Machine-learning estimates, not calculations

crystal  space group  case  functional  remark  result
monoclinic HfO2  -  Ti on Hf's site next to W on Hf's site  surrogate HSE06  shallow levels aren't counted  +2/+1 charge-state transition energy above the VBM 2.9 eV
α-Al2O3  -  Li_i interstitial beside a C_Al substitution  estimated HSE06  shallow levels aren't counted  location of ε(+3/+2) above the valence band edge 0.16 eV
tetragonal SrTiO3  -  missing titanium atom beside manganese substituting for strontium  ML-estimated HSE06  shallow levels aren't counted  -3/-4 ionization level above the VBM 1.47 eV
β-Si3N4  P63/m  first-neighbour pair formed by the K-on-Si substitution and substitutional Ge on the Si site  surrogate HSE06  shallow levels aren't counted  thermodynamic charge transition level (0/-1) from the valence band 1.25 eV
2H-aluminum nitride  -  Hf atom occupying an Al lattice site complexed with a vanadium interstitial defect  ML-HSE06  shallow levels aren't counted  (3+/2+) CTL above the VBM 1.95 eV
sinoite (Si2N2O)  -  O_N-Cl_i complex  ML-predicted HSE06  shallow levels aren't counted  transition level above valence band (0/-2) 5.24 eV
bixbyite Sc2O3  -  single Ti atom replacing Sc and Cu substituting for Sc on neighbouring sites  ML-HSE06  shallow levels aren't counted  -1/-2 ionization level above the VBM 4.56 eV
α-BeO  -  As_Be-V_Be pair  ML-HSE06  shallow levels aren't counted  transition level above valence band (0/-1) 3.79 eV
HfZrO4  Pc  In substituting for Hf next to an In atom occupying a Hf site, an ordered alloy  estimated HSE06  shallow levels aren't counted  0/-2 level, VBM-referenced 1.17 eV
monoclinic Ga2O3  -  interstitial H next to interstitial Li  ML-HSE06  shallow levels aren't counted  transition level above valence band (+2/0) 4.06 eV
zinc-blende GaAs  F-43m  Be-on-Ga substitution in the first coordination shell of Na substituting for Ga  ML-HSE06  shallow levels aren't counted  location of ε(-2/-3) above the valence band edge 0.75 eV
beta-SiC  -  nearest-neighbour pair of substitutional Al on the C site and Be substituting for Si  ML-estimated HSE06  shallow levels aren't counted  transition level above valence band (+3/+1) 0.15 eV